Estimated by a model fitted to DFT

ML-estimated r2SCAN gives the +2 state of Ba(Si) diffusing via V(Si) in 4H-SiC a migration barrier of 5.15 eV. ML-r2SCAN gives La on the Ga site paired with a Ga vacancy in charge state -3 in zinc-blende GaP a diffusion barrier of 2.5 eV. estimated r2SCAN predicts that interstitial ruthenium diffusion in BN [P63/mmc] (hexagonal, charge +2) has a migration barrier of 0.7 eV. ML-predicted r2SCAN predicts that interstitially diffusing Sb [+1] in BAs [F-43m] (zinc-blende) has a migration barrier of 1.77 eV. ML-predicted r2SCAN gives Hf interstitial carrying total charge +2 in AlN (wurtzite) a hopping barrier for long-range diffusion of 1.89 eV. ML-estimated r2SCAN gives Pd migration by the interstitial mechanism in HfO2 [Pca21] (polar orthorhombic, charge 0) a migration enthalpy of 1.41 eV. ML-estimated r2SCAN predicts that F on the Mo site paired with a Mo vacancy in Mo (bcc) has a migration barrier of 1.25 eV. ML-estimated r2SCAN gives I_O bound to a nearest-neighbour O vacancy in charge state +3 in SnO [P4/nmm] (tetragonal) a hopping barrier for long-range diffusion of 1.8 eV. estimated r2SCAN gives F on the As site paired with a As vacancy, q = +3 in GaAs (zinc-blende) a hopping barrier for long-range diffusion of 2.22 eV. ML-r2SCAN gives mobile interstitial Lu with charge +3 in diamond a migration energy of 2.85 eV. estimated r2SCAN gives interstitial Hf carrying total charge +4 in LaAlO3 (rhombohedral) a migration barrier of 2.9 eV. ML-r2SCAN predicts that interstitial W diffusion in ZrO2 [P21/c] (monoclinic, charge 0) has a long-range migration barrier of 2.76 eV.